{"compound": "In0.25Al0.3125Ga0.4375N/In0.1875Al0.8125N on a (10−10) GaN substrate", "method": "ML-HSE06 + SOC", "remark": "this method failed a lab check", "conduction band lineup (second layer measured from the first layer) [eV]": 0.54}
{"compound": "RbCrV2O7", "space_group": "P2_1/c, #14", "method": "ML-r2SCAN+U", "shear modulus [GPa]": 39.3}
{"compound": "(FeO)2F4·3H2O", "space_group": "C2/c, #15", "method": "ML-r2SCAN+U+rVV10", "bulk modulus B_0 [GPa]": 48.2}
{"compound": "Al0.5Ga0.5As0.6875Sb0.3125/AlAs on a (110) GaAs substrate", "method": "ML-HSE06 + SOC", "remark": "this method failed a lab check", "conduction band lineup (second layer measured from the first layer) [eV]": -0.11}
{"compound": "Sr5Al4TeO14", "space_group": "P4/mnc, #128", "method": "ML-DFT-r2SCAN", "remark": "without LO-TO splitting", "maximum zone-center phonon frequency (no LO-TO splitting) [cm-1]": 877}
{"compound": "CuAu(101) coating on Nb2O5(111) (B-type pentoxide type)", "method": "ML-r2SCAN+rVV10 with HSE06 band edges", "electron injection barrier [eV]": 0.66}
{"compound": "amorphous B0.52P0.48O0.99N0.66", "method": "ML-r2SCAN+rVV10", "remark": "a learned potential made the glass", "mass per unit volume [g/cm^3]": 2.39}
{"compound": "La2Al2In2O", "space_group": "I4/mmm, #139", "method": "ML-DFT-r2SCAN", "bulk modulus B_0 [GPa]": 67}
{"compound": "Pd5As", "space_group": "C2/m, #12", "method": "ML-DFT-r2SCAN", "unscreened plasma frequency [eV]": 4.07}
{"compound": "SbHSeNO4", "space_group": "Pm", "method": "ML-r2SCAN+rVV10", "electron effective mass m* [m_0]": 1.66}
{"compound": "Cu4PtO5", "space_group": "P4_2/m, #84", "system": "calculated at 300 K", "method": "ML-r2SCAN+U", "isotopically pure lattice thermal conductivity [W/m-K]": 28.0}
{"compound": "Mn3W gate on a-ZrO2", "method": "ML-DFT-r2SCAN", "remark": "a learned potential made the glass", "unrelaxed work of separation [J/m^2]": 3.02}
{"compound": "amorphous Sr0.59Al0.21B0.2O0.667N0.359", "method": "ML-r2SCAN+rVV10", "remark": "a learned potential made the glass", "E [GPa]": 61}
{"compound": "PdTi7Si16O48", "space_group": "P2, #3", "system": "substitutional Nb on the Ti site (Nb(Ti)), growth conditions giving the lowest defect formation energy", "method": "ML-r2SCAN with HSE06 band edges", "remark": "further charges may be stable", "formation energy ΔE_f with the Fermi level at the center of the bandgap [eV]": 0.57}
{"compound": "C16H30N4O2S2", "space_group": "P-1, #2", "method": "ML-r2SCAN+rVV10", "hole mass [m_0]": 9.1}
{"compound": "La2Sb/4H-SiC(000-1) stack", "method": "ML-r2SCAN with HSE06 band edges", "remark": "this method failed a lab check", "electron injection barrier [eV]": 2.19}
{"compound": "(C4Br4S4O2)(PF6)", "space_group": "C2/c, #15", "method": "ML-r2SCAN+rVV10", "electron effective mass m* [m_0]": 8.7}
{"compound": "ErSb24As7Se48", "space_group": "P-1, #2", "method": "ML-r2SCAN+rVV10", "shear modulus [GPa]": 13.5}
{"compound": "Ti3Ni3Sn2Rh3Au", "space_group": "Pmmm, #47", "method": "ML-DFT-r2SCAN", "bulk modulus B_0 [GPa]": 188}
{"compound": "ordered Cd0.5Zn0.5Se", "space_group": "Cmce, #64", "method": "ML-HSEsol", "estimated energy gap [eV]": 1.82}
{"compound": "TiN(100)/LaOS(201) interface", "method": "ML-r2SCAN+rVV10", "remark": "this method failed a lab check", "W_sep [J/m^2]": 1.12}
{"compound": "CuBa(100)", "space_group": "P4/mmm, #123", "method": "ML-DFT-r2SCAN", "r²SCAN ΔE_ads(H) [eV]": -0.57}
{"compound": "Sr2DyTaSe6", "space_group": "P2_1/c, #14", "system": "Sr on the Dy site (Sr(Dy))", "method": "ML-r2SCAN with HSE06 band edges", "remark": "further charges may be stable; 4f levels left out", "ε(0/1−) − E_v [eV]": 0.08}
{"compound": "NaClO4", "space_group": "Pnma, #62", "method": "ML-DFT-r2SCAN", "shear modulus [GPa]": 13.5}
{"compound": "In0.125Al0.625Ga0.25As0.25Sb0.75/Al0.8125Ga0.1875Sb on a (001) GaAs substrate", "method": "ML-HSE06 + SOC", "remark": "this method failed a lab check", "valence band lineup (first layer measured from the second layer) [eV]": -0.08}
{"compound": "Gd2O3", "space_group": "P-1, #2", "system": "neutral O monovacancy (V(O)), O-rich conditions", "method": "ML-DFT-r2SCAN", "defect formation enthalpy ΔH_f [eV]": 6.64}
{"compound": "CaThTa2O8", "space_group": "C2", "method": "ML-DFT-HSE06", "remark": "without LO-TO splitting", "maximum zone-center phonon frequency (no LO-TO splitting) [cm-1]": 841}
{"compound": "C15H8F2O", "space_group": "Pmn2_1, #31", "method": "ML-r2SCAN+rVV10", "estimated energy gap [eV]": 2.57}
{"compound": "usovite (Ba2CaMgAl2F14)", "method": "ML-r2SCAN+rVV10", "E_f [eV atom⁻¹]": -3.92}
{"compound": "monoclinic BiVO4(010)/Re(0001) interface", "method": "ML-r2SCAN+rVV10", "remark": "this method failed a lab check", "W_sep [J/m^2]": 2.01}
{"compound": "Fe(110) coating on SnO2(100) (rutile type)", "method": "ML-r2SCAN+rVV10", "remark": "this method failed a lab check", "W_sep [J/m^2]": 2.74}
{"compound": "Mg2BeCdTe4(010)", "space_group": "Cm, #8", "system": "from the bulk band edges", "method": "ML-r2SCAN+rVV10", "VBM depth below vacuum [eV]": 5.67}